BaEr2ZnO5 (barium erbium zinc oxide) (space group No. 148), evaluated at temperature T = 300 K
functional: ML-r2SCAN+U
κ_L along c: 3.0 W/(m·K)

tungsten tetrabromide oxide (space group No. 79), evaluated at temperature T = 300 K
functional: ML-r2SCAN+rVV10
κ_L along c: 4 W/(m·K)

CaNbF7 (calcium niobium fluoride) (space group No. 2), evaluated at temperature T = 300 K
functional: ML-r²SCAN
κ_L along c: 1.2 W/(m·K)

RbMnAs (rubidium manganese arsenide) (space group No. 129), evaluated at temperature T = 300 K
functional: ML-r2SCAN+rVV10
κ_L along c: 1.5 W/(m·K)

Cs3Ba2USe6 (cesium barium uranium selenide) (space group No. 12), evaluated at temperature T = 300 K
functional: ML-r2SCAN+rVV10
κ_L along c: 1.0 W/(m·K)

Ga7Te10 (gallium telluride) (space group No. 155), evaluated at temperature T = 300 K
functional: ML-r2SCAN+rVV10
κ_L along c: 1.8 W/(m·K)

Ca3C4 (space group P1), at 300 K
functional: ML-r²SCAN
κ_L along c: 5 W/(m·K)

IKMoO6 (space group No. 149), evaluated at temperature T = 300 K
functional: ML-r²SCAN
κ_L along c: 0.8 W/(m·K)

Ba4PbS5 (barium lead sulfide) (space group No. 25), evaluated at temperature T = 300 K
functional: ML-r2SCAN+rVV10
κ_L along c: 1.4 W/(m·K)

MgBrCl (space group Pnma), at 300 K
functional: ML-r2SCAN+rVV10
κ_L along c: 1.1 W/(m·K)

ordered Cs2K0.5Na0.5GaF6 (space group No. 166), evaluated at temperature T = 300 K
functional: ML-r²SCAN
κ_L along c: 0.8 W/(m·K)

AgMgFeF6 (space group P-31c), at 300 K
functional: ML-r²SCAN
κ_L along c: 1.1 W/(m·K)